trigonal Sc2C(0001) contact to cubic InAs(110) | ML-r2SCAN+rVV10 with HSE06 band edges (remark: this method failed a lab check) | electron injection barrier: -0.50 eV
Fd-3m ZrMo2(111) on Fm-3m MgS(100) | ML-r2SCAN+rVV10 with HSE06 band edges (remark: this method failed a lab check) | electron injection barrier: 0.67 eV
cubic RhSi(110) contact to tetragonal Ba2ZnN2(001) | ML-r2SCAN+rVV10 with HSE06 band edges (remark: this method failed a lab check) | electron injection barrier: 0.73 eV
α-Ti3SiC2(10-12) contact to tetragonal SnO2(100) | ML-r2SCAN+rVV10 with HSE06 band edges (remark: this method failed a lab check) | electron injection barrier: -0.54 eV
cubic RuAl(100) contact to tetragonal BaTiO3(100), lattice match 2 | ML-r2SCAN+rVV10 with HSE06 band edges (remark: this method failed a lab check) | electron injection barrier: 0.53 eV
cubic RuAl(110) contact to cubic Li2Se(111), lattice match 2 | ML-r2SCAN+rVV10 with HSE06 band edges (remark: this method failed a lab check) | electron injection barrier: 1.47 eV
body-centered cubic Ta(110) contact to rhombohedral BaSiF6(11-20) | ML-r2SCAN+rVV10 with HSE06 band edges (remark: this method failed a lab check) | electron injection barrier: 3.41 eV
monoclinic Cu6Sn5(100) contact to rhombohedral MoS2(0001) | ML-r2SCAN+rVV10 with HSE06 band edges (remark: this method failed a lab check) | electron injection barrier: 0.44 eV
Cu3Au-type VIr3(100) contact to trigonal SiO2(01-11), lattice match 3 | ML-r2SCAN+rVV10 with HSE06 band edges (remark: this method failed a lab check) | electron injection barrier: 3.44 eV
cubic FeCo(110) contact to cubic Sc2O3(110) | ML-r2SCAN+rVV10 with HSE06 band edges (remark: this method failed a lab check) | electron injection barrier: 1.95 eV
hexagonal Co(10-11) contact to monoclinic BaTi2O5(001) | ML-r2SCAN+rVV10 with HSE06 band edges (remark: this method failed a lab check) | electron injection barrier: 0.66 eV
bct In(001) contact to cubic CuI(110) | ML-r2SCAN+rVV10 with HSE06 band edges (remark: this method failed a lab check) | electron injection barrier: 1.74 eV
tetragonal TiAlN2(001) [rock salt (100)] contact to cubic AlP(100) | ML-r2SCAN+rVV10 with HSE06 band edges (remark: this method failed a lab check) | electron injection barrier: 0.52 eV
hexagonal Ti(0001) contact to rhombohedral CuAlO2(01-12) | ML-r2SCAN+rVV10 with HSE06 band edges (remark: this method failed a lab check) | electron injection barrier: 1.38 eV
Immm Ti3B4(001) on P-43m Cu3NbSe4(110) | ML-r2SCAN+rVV10 with HSE06 band edges (remark: this method failed a lab check) | electron injection barrier: 0.65 eV
I4/mcm Hf2Ge(112) on P42/mnm SnO2(110) | ML-r2SCAN+rVV10 with HSE06 band edges (remark: this method failed a lab check) | electron injection barrier: -0.54 eV